Surrogate-model predictions

ML-HSE06 hybrid DFT gives a zinc–carbon defect pair (Zn_Al–C_N) in AlN (remark: shallow levels aren't counted) a (0/2+) thermodynamic transition level above the valence band edge of 1.11 eV.
ML-estimated HSE06 hybrid DFT predicts that S on O's site next to Y on Hf's site in monoclinic HfO2 (space group P21/c) (remark: shallow levels aren't counted) has a (3+/5+) thermodynamic transition level above the valence band edge of 1.23 eV.